These calculated values have been blurred a little, so none is exact.

For the site-energy difference ΔE (In0.5Al0.5P interior − In0.5Ga0.5P interior) of O in place of P at the interface of In0.5Al0.5P on In0.5Ga0.5P(001) (1.55×10¹⁴ per cm²), approximate HSE06 hybrid DFT yields about -0.7 eV.
Question: For the In0.25Ga0.75As/GaAs(001) heterostructure with an interfacial As atom replaced by N (1.56×10¹⁴ per cm²), what is the site-energy difference ΔE (In0.25Ga0.75As interior − GaAs interior) in approximate HSE06 hybrid DFT? Answer: about -0.15 eV.
The table lists the approximate HSE06 hybrid DFT E(impurity in Ge) − E(impurity in Si) for F in an interfacial interstitial site of the Ge-on-Si(111) heterostructure (1.95×10¹⁴ per cm²) (remark: another sort of site lies lower) as 0.2 eV.
Approximate r2SCAN meta-GGA | Te in place of Ge or Si at the interface of Si0.5Ge0.5 on Si(001) (1.69×10¹⁴ per cm²) (remark: the alloy is an ordered stand-in) | impurity energy in bulk Si0.5Ge0.5 relative to bulk silicon | about -0.04 eV
Applied to the In0.5Al0.5As/In0.5Ga0.5As(001) heterostructure with an interfacial As atom replaced by C (1.44×10¹⁴ per cm²), approximate r2SCAN meta-GGA gives the site-energy difference ΔE (In0.5Al0.5As interior − In0.5Ga0.5As interior) as -0.2 eV.
